# Output of a DFT surrogate (not calculations)

crystal & space group & system & method & remark & result \\
\hline
Al$_{2}$BCa$_{3}$Mo$_{2}$O$_{15}$W (110) & C2/m & - & ML-r2SCAN & - & ionisation energy 4.45 eV \\
a-FeMoP (atomic ratio Fe:Mo:P = 88:4:8) & - & - & ML-r2SCAN & a learned potential made the glass & formation energy per atom 0.06 eV/atom \\
non-crystalline TiAsTeSe (atomic ratio Ti:As:Te:Se = 29:8:42:21) & - & - & ML-r2SCAN & a learned potential made the glass & total dielectric constant (electronic + ionic) 24.0 \\
TcAg2Zn & #10 & - & ML-r2SCAN & - & ω$_{p}$ 5.37 eV \\
NiTeY$_{2}$ (112) & Cmcm & - & ML-r2SCAN & - & electron work function 3.20 eV \\
YNi contact to 6H-SiC(000-1) & - & - & ML-r2SCAN & - & interfacial energy 1.02 J/m² \\
C2/m AlWO4(20-1) on P63/mmc MoTe2(0001) & - & - & ML-r2SCAN+rVV10 with HSE06 band edges & - & VBM of the film relative to the substrate -1.80 eV \\
CaC$_{2}$N$_{4}$H$_{2}$ & C2/c & - & ML-r2SCANh & - & high-frequency dielectric constant 2.97 \\
Rb2CoCl4 & Pnma & - & ML-r2SCAN+U+rVV10 & - & enthalpy of formation -1.75 eV/atom \\
F$_{2}$Fr$_{2}$I$_{4}$Po & I4/mmm & - & ML-r2SCAN+rVV10 & - & hole effective mass 1.15 m_0 \\
GaHO$_{6}$Ti$_{2}$ & Cmcm & - & ML-r2SCAN+rVV10 & - & shear modulus G 55 GPa \\
Y5Zr6 & Cmmm & (010) surface & ML-r2SCAN & - & electron work function 3.03 eV \\